Estimates for ideal, clean interfaces

Crystal; Theory; Remark; Result
cubic Ni3Si(110)/cubic Bi12GeO20(110) interface; surrogate r2SCAN+rVV10; this method failed a lab check: work of separation; work of interfacial separation 1.83 J/m²
rhombohedral MoS2(0001)/rhombohedral In6WO12(0001) interface; surrogate r2SCAN+rVV10; -; work of interfacial separation 0.38 J/m²
interface between TiAl(101) and RuO2(110); surrogate r2SCAN+rVV10; this method has passed no lab check, and failed one on pairs that react; work of separation (WoS) 4.63 J/m²
P-6m2 NbN(10-10) on Fm-3m GeTe(110); surrogate r2SCAN+rVV10; this method failed a lab check: work of separation; work of interfacial separation 0.6 J/m²